Estimates, from a fitted model

compound | ML-estimated energy gap [electronvolts]
AlGaS3 = 3.40
SrTiZnSe4 = 1.66
tetragonal CsC2Br5 (I4/mcm, #140) = 3.53
Cr0.6Sn0.4O2 = 1.06
Hf0.1Zr0.9Se2 = 1.07
cubic Gd3NbO7 (Fm-3m, #225) = 3.94
Ba2Mn0.96Zn0.04Ge2O7 = 3.65
K4CrIn4Si21 = 0.84